Surrogate-model predictions for known or invented materials (not first-principles results).

When a Hg interstitial defect in zirconium dioxide (ZrO2) in Pa-3, No. 205 is calculated with ML-r2SCAN+rVV10, against HSE06's band edges, the distance of the deepest charge transition level from the closer band edge is 1.65 eV. We ran ML-r2SCAN, against HSE06's band edges on Na substituting for Cd in CdMgP4Si2 in I-4, No. 82 and found that its distance of the deepest charge transition level from the closer band edge is 0.341 eV. We ran ML-r2SCAN+rVV10, against HSE06's band edges on a Cl interstitial defect in Cd2Hg2MgSe5 in I-4m2, No. 119 and found that its distance of the deepest charge transition level from the closer band edge is 0.274 eV. When a H interstitial defect in magnesium carbonate (MgCO3) in R-3c, No. 167 is calculated with ML-r2SCAN+rVV10, against HSE06's band edges, the distance of the deepest charge transition level from the closer band edge is 3.35 eV.